Properties predicted by machine learning.

With ML-r2SCAN, we obtain for the interface between crystalline NiHf and a-ZrO2, interfacial oxygen 4.5 nm⁻² (remark: a learned potential made the glass) an unrelaxed work of separation of 4.3 J/m2.

With ML-r2SCAN, we obtain for the interface between Co3Cr and a-SiO2 (remark: a learned potential made the glass) an unrelaxed work of separation of 1.2 J/m2.

With ML-r2SCAN, we obtain for AgLa on amorphous ZrO2 (remark: a learned potential made the glass) an unrelaxed work of separation of 3.4 J/m2.

Calculations on the interface between crystalline Mo3SbN4 and a-Al2O3, interfacial oxygen 2 nm⁻² with ML-r2SCAN (remark: a learned potential made the glass) yield an unrelaxed work of separation of 2.2 J/m2.

With ML-r2SCAN, we obtain for Ti3Fe on amorphous Al2O3 (remark: a learned potential made the glass) an unrelaxed work of separation of 3.6 J/m2.

Calculations on the interface between crystalline Cu3ZrN4 and a-ZrO2, interfacial oxygen 2 nm⁻² with ML-r2SCAN (remark: a learned potential made the glass) yield an unrelaxed work of separation of 3.2 J/m2.

Calculations on the interface between crystalline Zr3Pb and a-ZrO2, interfacial oxygen 2 nm⁻² with ML-r2SCAN (remark: a learned potential made the glass) yield an unrelaxed work of separation of 3.9 J/m2.

With ML-r2SCAN, we obtain for the interface between W3Cu and a-ZrO2, interfacial oxygen 4.5 nm⁻² (remark: a learned potential made the glass) an unrelaxed work of separation of 3.2 J/m2.

Calculations on crystalline HfTaC2 on amorphous HfSiO4 with 7 O/nm² between them with ML-r2SCAN (remark: a learned potential made the glass) yield an unrelaxed work of separation of 1.5 J/m2.

With ML-r2SCAN, we obtain for HfCd on amorphous ZrO2 (remark: a learned potential made the glass) an unrelaxed work of separation of 2.2 J/m2.

With ML-r2SCAN, we obtain for the interface between largely disordered SiNb and a-ZrO2, interfacial oxygen 4.5 nm⁻² (remark: a learned potential made the glass) an unrelaxed work of separation of 3.1 J/m2.

Calculations on largely disordered RuSr on amorphous HfO2 with ML-r2SCAN (remark: a learned potential made the glass) yield an unrelaxed work of separation of 3.2 J/m2.

Calculations on the interface between Pt3Bi and a-ZrO2, interfacial oxygen 4.5 nm⁻² with ML-r2SCAN (remark: a learned potential made the glass) yield an unrelaxed work of separation of 2.1 J/m2.

With ML-r2SCAN, we obtain for largely disordered Sr on amorphous Al2O3 (remark: a learned potential made the glass) an unrelaxed work of separation of 2.9 J/m2.

With ML-r2SCAN, we obtain for the interface between crystalline MoWC2 and a-Al2O3 (remark: a learned potential made the glass) an unrelaxed work of separation of 1.0 J/m2.

With ML-r2SCAN, we obtain for the interface between largely disordered Pb3Tc and a-Al2O3, interfacial oxygen 4.5 nm⁻² (remark: a learned potential made the glass) an unrelaxed work of separation of 1.8 J/m2.